Within ML-r2SCAN+rVV10 with HSE06 band edges, Mg2Si(111) [Fm-3m]/ZrO2(110) [Pca2_1], coincidence cell 2 is found to have a VBO (Mg2Si relative to ZrO2) of 4.3 eV.

Within ML-r2SCAN+rVV10 with HSE06 band edges, SrCaSn(101) [Pnma]/Li2ZrF6(10-10) [P-31m] is found to have a VBO (SrCaSn relative to Li2ZrF6) of 7.0 eV.

TlAgTe(100) [Pnma]/InGa3N4(010) [Cm] [wurtzite (11-20)] was studied in ML-r2SCAN+rVV10 with HSE06 band edges, where its VBO (TlAgTe relative to InGa3N4) equals 1.1 eV.

Within ML-r2SCAN+rVV10 with HSE06 band edges, NaI(100) [Fm-3m]/Hf2N2S(0001) [P-3m1] is found to have a VBO (NaI relative to Hf2N2S) of -0.7 eV.

Within ML-r2SCAN+rVV10 with HSE06 band edges, P-3m1 La2O2S(01-11) on P21/m Bi2In4S9(001) is found to have a VBO (La2O2S relative to Bi2In4S9) of -0.5 eV.

Within ML-r2SCAN+rVV10 with HSE06 band edges, P21/c SrBiO3(10-1) on F-43m GaAs(110) is found to have a VBO (SrBiO3 relative to GaAs) of -0.7 eV.

Within ML-r2SCAN+rVV10 with HSE06 band edges, I4/mmm Sr4P2O(001) on Fddd Sc2Te3(001) is found to have a VBO (Sr4P2O relative to Sc2Te3) of -0.6 eV.

InGaN2(100) [Pmc2_1] [wurtzite (11-20)]/PtP2(110) [Pa-3] was studied in ML-r2SCAN+rVV10 with HSE06 band edges, where its VBO (InGaN2 relative to PtP2) equals -0.8 eV.

TcP3(100) [Pnma]/ZnO(10-10) [P6_3mc] was studied in ML-r2SCAN+rVV10 with HSE06 band edges, where its VBO (TcP3 relative to ZnO) equals 2.0 eV.

ZrS2(0001) [P-3m1]/CaSO4(001) [Cmcm] was studied in ML-r2SCAN+rVV10 with HSE06 band edges, where its VBO (ZrS2 relative to CaSO4) equals 1.4 eV.

Bi2OS2(001) [P4/nmm]/LaAlO3(110) [Pm-3m], coincidence cell 2 was studied in ML-r2SCAN+rVV10 with HSE06 band edges, where its VBO (Bi2OS2 relative to LaAlO3) equals 2.0 eV.

CdS(110) [F-43m]/SrMoO4(001) [I4_1/a] was studied in ML-r2SCAN+rVV10 with HSE06 band edges, where its VBO (CdS relative to SrMoO4) equals 2.1 eV.